{"formula": "Sc5Sn3 contact to SiGe(110)", "xc": "ML-r²SCAN with HSE06 band edges", "remark": "this method failed a lab check", "n-type SBH [eV]": 0.50}
{"formula": "Ta2Co contact to Si(110)", "xc": "ML-r²SCAN with HSE06 band edges", "remark": "this method failed a lab check", "n-type SBH [eV]": 0.50}
{"formula": "Pd5In3 on BeTe(001)", "xc": "ML-r²SCAN with HSE06 band edges", "remark": "this method failed a lab check", "n-type SBH [eV]": 1.90}
{"formula": "TaSi2 on AlGaN2(0001)", "xc": "ML-r²SCAN with HSE06 band edges", "remark": "this method failed a lab check", "n-type SBH [eV]": 1.55}